Machine-learning estimates, not calculations

compound; functional; remark; work of separation [J m-2]
hexagonal copper aluminum oxide (101̄0)/tin(IV) fluoride (001) stack; ML-r2SCAN+rVV10; -; 0.4
Ag(111) on Mg-ended MgB2(0001) (aluminium diboride structure); ML-r2SCAN+rVV10; this method has passed no lab check, and failed one on pairs that react; 2.3
iron carbide (110)/ruthenium aluminide (110) stack; ML-r2SCAN+rVV10; -; 3.9
interface between CuPd(110) and Al-terminated vanadium aluminum carbide (0001); ML-r2SCAN+rVV10; this method has passed no lab check, and failed one on pairs that react; 4.2
NbIr(100)/tantalum trisulfide (101̄) stack; ML-r2SCAN+rVV10; -; 2.3
lanthanum gallate (100)/lanthanum hafnate (110) stack; ML-r2SCAN+rVV10; -; 1
interface between AgMg(110) and titanium nitride (110); ML-r2SCAN+rVV10; this method has passed no lab check, and failed one on pairs that react; 2.2
chromium monoboride (010)/TbMg(100) stack; ML-r2SCAN+rVV10; -; 3.8
trinickel diselenide (011̄2)/zinc telluride (100) stack; ML-r2SCAN+rVV10; this method failed a lab check: work of separation; 1.1
interface between thallium(0001) and beryllium oxide (101̄0); ML-r2SCAN+rVV10; this method failed a lab check: a work of adhesion's change between two substrates; 0.5
Im-3m Fe(110) on Pmc21 AlInN2(100) [wurtzite (11-20)]; ML-r2SCAN+rVV10; this method failed a lab check: work of separation; 2.3
tetragonal molybdenum dioxide (001)/NiMnSb(111) stack; ML-r2SCAN+rVV10; -; 2.6
B₁₃C₂(011̄5)/silver(100) stack; ML-r2SCAN+rVV10; -; 2.1
Nb₂Se(001)/hafnium(0001) stack; ML-r2SCAN+rVV10; -; 2.6
P-6m2 TaN(10-10) on P-421c Pd4Se(100); ML-r2SCAN+rVV10; -; 2.1
Mo₅Ge₃(110)/cesium lead fluoride (110) stack; ML-r2SCAN+rVV10; this method failed a lab check: work of separation; 1
Ru(0001) on Y2Si2O7(110) (thortveitite structure); ML-r2SCAN+rVV10; this method failed a lab check: a work of adhesion's change between two substrates; 1.1
titanium carbide (100)/ditantalum silicide (101) stack; ML-r2SCAN+rVV10; -; 3.5
aluminum niobate (110)/barium metaniobate (010) stack; ML-r2SCAN+rVV10; -; 1.4
Ir₄Si₅(001)/titanium diboride (0001) stack; ML-r2SCAN+rVV10; -; 5.2
Ca(111) on NaCl(001) (rock salt structure); ML-r2SCAN+rVV10; this method failed a lab check: a work of adhesion's change between two substrates; 0.2
Im-3m Fe(110) on Pnma PbCl2(001); ML-r2SCAN+rVV10; this method failed a lab check: work of separation; 1.1
VRh₃(100)/scandium diboride (0001) stack; ML-r2SCAN+rVV10; -; 6.2
interface between lanthanum(001) and dititanium nitride (111); ML-r2SCAN+rVV10; this method has passed no lab check, and failed one on pairs that react; 2.1
tetracalcium trialuminate (100)/AgScO₂(011̄2) stack; ML-r2SCAN+rVV10; -; 1.2
lithium(110)/Nb₄AlC₃(0001) stack; ML-r2SCAN+rVV10; -; 2.2
Ru₅Si₃(110)/magnesium silicide (110) stack; ML-r2SCAN+rVV10; this method failed a lab check: work of separation; 3.1
P-3m1 PtSe2(0001) on P63/mmc K3As(0001); ML-r2SCAN+rVV10; this method failed a lab check: work of separation; 0.6
copper(111)/titanium disilicide (021) [Cmcm] stack; ML-r2SCAN+rVV10; -; 2.9
ditantalum nitride (0001)/silicon(100) stack; ML-r2SCAN+rVV10; this method failed a lab check: work of separation; 4.1
Pm-3m ThTe(110) on P63/mmc PtSb(10-11); ML-r2SCAN+rVV10; -; 2.5
strontium hafnate (001)/zinc chromite (110) stack; ML-r2SCAN+rVV10; -; 3